Q: What does ML-r²SCAN give for tetragonal GaNi₅Mg₂B₂ [P4/mbm]?
A: The absorption of a small sphere in water (700 to 1350 nm) is 5.94 μm²/μm³.

Q: What does ML-r²SCAN give for monoclinic Tl₆C₂ON₂ [C2/m]?
A: The absorption of a small sphere in water (700 to 1350 nm) is 5.03 μm²/μm³.

Task: estimate the ML-r²SCAN result for tetragonal Ru₄Sc₅Y [P4/mmm].
Answer: absorption of a small sphere in water (700 to 1350 nm) 8.12 μm²/μm³

Task: estimate the ML-r²SCAN result for Y3RuZn2 [P4/mmm].
Answer: absorption of a small sphere in water (700 to 1350 nm) 7.18 μm²/μm³

Task: estimate the ML-r²SCAN result for CaTiTePt2Rh [C2].
Answer: absorption of a small sphere in water (700 to 1350 nm) 4.83 μm²/μm³

Q: What does ML-r²SCAN give for monoclinic AuRhTi [C2/c]?
A: The absorption of a small sphere in water (700 to 1350 nm) is 4.03 μm²/μm³.

Task: estimate the ML-r²SCAN result for Y3ScAl4 [P4/mmm].
Answer: absorption of a small sphere in water (700 to 1350 nm) 2.99 μm²/μm³

Task: estimate the ML-r²SCAN result for hexagonal Ti₂Ta₃Sb₃ [P6₃/mcm].
Answer: absorption of a small sphere in water (700 to 1350 nm) 4.71 μm²/μm³